Estimated by a model fitted to DFT

| compound | functional | remark | work of separation [J/m²] |
|---|---|---|---|
| TiB (001)/Ba2In2O5 (100) interface | ML-estimated r²SCAN+rVV10 | this method failed a lab check: work of separation | 5.3 |
| Cmcm YGe3(001) on F-43m NiMnSb(111) | ML-estimated r²SCAN+rVV10 | - | 2.6 |
| Co2MnSi (111)/V3Sn (110) interface | ML-estimated r²SCAN+rVV10 | - | 5.5 |
| Fd-3m LaMg2(110) on Fm-3m PbS(110) | ML-estimated r²SCAN+rVV10 | this method failed a lab check: work of separation | 1.5 |
| PtSb (10-10)/PdGe (101) interface | ML-estimated r²SCAN+rVV10 | - | 1.6 |
| P63mc ZnO(11-20) on Pnma LaGaO3(100) | ML-estimated r²SCAN+rVV10 | - | 1.4 |
| Cmcm Zr3AlN(010) on Immm Nb3B4(001) | ML-estimated r²SCAN+rVV10 | - | 4.6 |
| I4/mcm Ir3Si(001) on Fm-3m Pb(100) | ML-estimated r²SCAN+rVV10 | - | 2.8 |
| ZrSi (001)/Te2O5 (001) interface | ML-estimated r²SCAN+rVV10 | this method failed a lab check: work of separation | 2.2 |
| Cmcm AgCuS(100) on Fm-3m AgBr(111) | ML-estimated r²SCAN+rVV10 | - | 0.5 |
| Au (100)/Nb3Se4 (10-10) interface | ML-estimated r²SCAN+rVV10 | - | 1.6 |
| IrSi (101)/GaF3 (0001) interface | ML-estimated r²SCAN+rVV10 | this method failed a lab check: work of separation | 1.7 |
| Fm-3m ThGe(100) on P63/mmc Cd(10-11) | ML-estimated r²SCAN+rVV10 | - | 1.5 |
| NbAs (001)/CaTiO3 (010) interface | ML-estimated r²SCAN+rVV10 | this method failed a lab check: work of separation | 2.7 |
| Im-3m Ta(110) on Pm-3m ScPt3(100) | ML-estimated r²SCAN+rVV10 | - | 6.1 |
| RuAl(110) on Ni2Si(210) (Co2Si structure) | ML-estimated r²SCAN+rVV10 | this method has passed no lab check, and failed one on pairs that react | 4.1 |
| MoP (10-10)/Rb2PtS2 (001) interface | ML-estimated r²SCAN+rVV10 | this method failed a lab check: work of separation | 0.6 |
| YTaO4 (001)/BiGaO3 (001) interface | ML-estimated r²SCAN+rVV10 | - | 1.4 |
| ScPd3 (100)/Pd4S (110) interface | ML-estimated r²SCAN+rVV10 | - | 4 |
| Mn2Au (103)/CuAl (11-2) interface | ML-estimated r²SCAN+rVV10 | - | 2.5 |
| Cu2CdSnTe4 (001)/WO3 (001) interface | ML-estimated r²SCAN+rVV10 | - | 0.3 |
| Co2AlSi2 (0001)/W5Si3 (110) interface | ML-estimated r²SCAN+rVV10 | - | 3.6 |
| P6/mmm LaZn5(10-10) on I41/amd TaBO4(110) | ML-estimated r²SCAN+rVV10 | this method failed a lab check: work of separation | 1.7 |
| AlAsO4 (01-12)/cubic C (110) interface | ML-estimated r²SCAN+rVV10 | - | 1.6 |
| SrTiO3 (110)/cubic GaN (110) interface | ML-estimated r²SCAN+rVV10 | - | 1.7 |
| ScB2 (0001)/RuO2 (110) interface | ML-estimated r²SCAN+rVV10 | - | 5.7 |
| MnGa (001)/CaZrO3 (001) interface | ML-estimated r²SCAN+rVV10 | this method failed a lab check: work of separation | 1.7 |
| rhombohedral Ga2O3 (01-12)/ZnSnF6 (01-12) interface | ML-estimated r²SCAN+rVV10 | - | 1 |
| Y4C5 (010)/Pd2Si (0001) interface | ML-estimated r²SCAN+rVV10 | - | 2.9 |
| Ti3Al (10-10)/BaGeO3 (001) interface | ML-estimated r²SCAN+rVV10 | this method failed a lab check: work of separation | 2.1 |
| FeNi (101)/Bi (0001) interface | ML-estimated r²SCAN+rVV10 | - | 1.3 |
| TaP (101)/PtSn2 (111) interface | ML-estimated r²SCAN+rVV10 | - | 1.7 |